Machine-learning estimates for possibly hypothetical materials:

ML-HSE06 run on BaSc2Te4 in #62, point defect Pb_{Te} (remark: further charges may be stable) finished: transition level ε(+1/0) measured from the VBM = 0.50 eV
ML-HSE06 run on BaGe4O9 in P321, H on O's site (remark: further charges may be stable) finished: transition level ε(+1/0) measured from the VBM = 4.19 eV
ML-r2SCAN+rVV10 with HSE06 band edges run on ordered Mg0.75Cd0.25Te in #215, point defect Nd_{Cd} (remark: further charges may be stable; 4f levels left out) finished: transition level ε(+1/0) measured from the VBM = 2.53 eV
ML-r2SCAN with HSE06 band edges run on CaMg3SiN4 in I41/a, Ni on Mg's site (remark: further charges may be stable) finished: transition level ε(+1/0) measured from the VBM = 1.06 eV
ML-DD-RSH-CAM run on MgTlAs in P21/m, Co on Tl's site (remark: further charges may be stable) finished: transition level ε(+1/0) measured from the VBM = 0.18 eV
ML-HSE06 run on O6PbZr2 in #12, point defect Br_{O} (remark: further charges may be stable) finished: transition level ε(+1/0) measured from the VBM = 2.35 eV
ML-r2SCAN with HSE06 band edges run on BiCs in #19, point defect Ca_{Cs} (remark: further charges may be stable) finished: transition level ε(+1/0) measured from the VBM = 0.85 eV
ML-HSE06 run on ordered In0.25Ga0.75N in #8, point defect Sn_{In} (remark: further charges may be stable) finished: transition level ε(+1/0) measured from the VBM = 2.17 eV
ML-r2SCAN with HSE06 band edges run on Ra2S3Zn in #62, point defect Ra_{Zn} (remark: further charges may be stable) finished: transition level ε(+1/0) measured from the VBM = 0.42 eV
ML-HSE06 run on Cd2ZnSe3 in Imm2, In on Cd's site (remark: further charges may be stable) finished: transition level ε(+1/0) measured from the VBM = 1.71 eV
ML-DD-RSH-CAM run on erbium(III) phosphate (ErPO4) in #141, point defect O_{i} (remark: further charges may be stable; 4f levels left out) finished: transition level ε(+1/0) measured from the VBM = 2.28 eV
ML-r2SCAN with HSE06 band edges run on titanite (calcium titanosilicate) in #15, point defect H_{i} (remark: further charges may be stable) finished: transition level ε(+1/0) measured from the VBM = 3.99 eV
ML-HSE06 run on Ga3AlO6 in R-3, Fe on Ga's site (remark: further charges may be stable) finished: transition level ε(+1/0) measured from the VBM = 0.94 eV
ML-HSE06 run on boron monoarsenide (BAs) in #216, point defect H_{i} (remark: further charges may be stable) finished: transition level ε(+1/0) measured from the VBM = 0.73 eV
ML-DD-RSH-CAM run on AlInSe3 in #9, point defect Se_{In} (remark: further charges may be stable) finished: transition level ε(+1/0) measured from the VBM = 0.59 eV
ML-r2SCAN with HSE06 band edges run on CoO6Sr2Ta in #225, point defect H_{i} (remark: further charges may be stable) finished: transition level ε(+1/0) measured from the VBM = 2.95 eV